Compound	Symmetry	Case	Theory	Remark	Transition level above valence band (0/-1) [eV]
InAgTeSe	Cc	V_{Se}	ML-DD-RSH-CAM	further charges may be stable	1.06
Te2SeO7	Pmn21	Sb on Te's site	ML-DD-RSH-CAM	further charges may be stable	2.08
Mg3Al2Si3O12	Ia-3d	In on Al's site	ML-DD-RSH-CAM	further charges may be stable	8.06
InTe (indium monotelluride)	R3m	O_{Te}	ML-DD-RSH-CAM	further charges may be stable	0.95
AlAgK2Sb2	Ibam	Sb_{Ag}	ML-DFT-HSE06	further charges may be stable	0.83
Y3Au3Bi4	I-43d	interstitial H	ML-r2SCAN+rVV10 with HSE06 band edges	further charges may be stable	0.64
Sc2S3	P-1	P on S's site	ML-DD-RSH-CAM	further charges may be stable	1.00
Cu3NiO2	R-3m	V_{Cu}	ML-r2SCAN with HSE06 band edges	further charges may be stable	0.25
CrMg5S6	C2/m	Li_{Mg}	ML-r2SCAN with HSE06 band edges	further charges may be stable	0.48
CdGeAsP	Cc	Co_{Ge}	ML-r2SCAN with HSE06 band edges	further charges may be stable	0.41
NpCa2Na2BaO6	C2/c	V_{Np}	ML-DFT-HSE06	further charges may be stable	1.18
CuZn3InS5	P1	F on S's site	ML-DD-RSH-CAM	further charges may be stable	2.51
Ga4GeSb2Te	I-42m	Ge_{Sb}	ML-r2SCAN+rVV10 with HSE06 band edges	further charges may be stable	0.00
Rb2Pd3Se4	Fddd	Pd on Rb's site	ML-DFT-HSE06	further charges may be stable	0.74
CaCO2	R-3m	F_{O}	ML-r2SCAN with HSE06 band edges	further charges may be stable	3.63
AgTmSe2	P212121	substitutional vanadium impurity at the thulium site	ML-DD-RSH-CAM	further charges may be stable; 4f levels left out	0.64
LaCuOS (lanthanum copper oxysulfide)	P4/nmm	N_{O}	ML-DFT-HSE06	further charges may be stable	0.09
As2TeS2	Cm	As on Te's site	ML-r2SCAN+rVV10 with HSE06 band edges	further charges may be stable	0.29
Ga2CaSi2O8	P4222	N_{Si}	ML-DFT-HSE06	further charges may be stable	3.44
ScAgKBr6	C2	S_{Br}	ML-DD-RSH-CAM	further charges may be stable	2.18
Rb2BaGeTe4	P1	F on Te's site	ML-DFT-HSE06	further charges may be stable	1.00
Sn7Ti3O20	Cmmm	Pt_{O}	ML-r2SCAN with HSE06 band edges	further charges may be stable	2.82
CsSi	P42/nmc	K on Cs's site	ML-DD-RSH-CAM	further charges may be stable	2.32
Sr3TeO6	P-1	Li on Sr's site	ML-DFT-HSE06	further charges may be stable	0.91
Sr3OTe2	C2/c	O vacancy	ML-DFT-HSE06	further charges may be stable	3.15
AsSBr	P-1	Br on S's site	ML-r2SCAN+rVV10 with HSE06 band edges	further charges may be stable	1.59
Ti5In2Re2Te3O23	P-4	N on O's site	ML-r2SCAN with HSE06 band edges	further charges may be stable	0.57
SrB2O4 (strontium metaborate)	Pbcn	N_{O}	ML-r2SCAN with HSE06 band edges	further charges may be stable	3.05
SnCa2SrO6	Cmce	V_{Ca}	ML-r2SCAN with HSE06 band edges	further charges may be stable	1.16
ordered In0.5Ga1.5O3	P-1	Mg_{Ga}	ML-DFT-HSE06	further charges may be stable	0.81
TeSiO4	Cc	V_{O}	ML-DD-RSH-CAM	further charges may be stable	5.48